Neural-network predictions for known or invented materials (not calculations):

Compound  Space group  Theory  Result
MgIn2GeSb4  I-42m  ML-r2SCAN  hole polaron mass 0.237 m_e
BiAlO4  P2/c  ML-r2SCAN  total infrared intensity 4913 km/mol